Estimates from a network trained on simulations for materials that may not exist:

compound & method & remark & metal gate effective work function [eV] \\
\hline
HfSc/SiO$_{2}$ interface & ML-r2SCAN meta-GGA & a learned potential made the glass; this method failed a lab check & 3.39 \\
PtMo/HfO$_{2}$ interface & ML-r2SCAN meta-GGA & a learned potential made the glass; this method failed a lab check & 4.34 \\
ReRu/HfO$_{2}$ interface & ML-r2SCAN meta-GGA & a learned potential made the glass; this method failed a lab check & 4.28 \\
crystalline Zr$_{3}$MoC$_{4}$/HfSiO$_{4}$ interface & ML-r2SCAN meta-GGA & a learned potential made the glass; this method failed a lab check & 4.35 \\
crystalline Lu/HfSiO$_{4}$ interface & ML-r2SCAN meta-GGA & a learned potential made the glass; this method failed a lab check & 3.67 \\
Mo$_{3}$Cr/SiO$_{2}$ interface & ML-r2SCAN meta-GGA & a learned potential made the glass; this method failed a lab check & 3.98 \\
Os$_{3}$Ni/Al$_{2}$O$_{3}$ interface & ML-r2SCAN meta-GGA & a learned potential made the glass; this method failed a lab check & 4.56 \\
largely disordered PtY/Al$_{2}$O$_{3}$ interface & ML-r2SCAN meta-GGA & a learned potential made the glass; this method failed a lab check & 3.40 \\
Mg$_{3}$La/HfO$_{2}$ interface & ML-r2SCAN meta-GGA & a learned potential made the glass; this method failed a lab check & 3.25 \\
Hf$_{3}$Sb/Al$_{2}$O$_{3}$ interface & ML-r2SCAN meta-GGA & a learned potential made the glass; this method failed a lab check & 3.73 \\
Au3W on amorphous Al2O3 with 2 O/nm² between them & ML-r2SCAN meta-GGA & a learned potential made the glass; this method failed a lab check & 5.21 \\
crystalline MoOsN2 on amorphous ZrO2 with 4.5 O/nm² between them & ML-r2SCAN meta-GGA & a learned potential made the glass; this method failed a lab check & 4.93 \\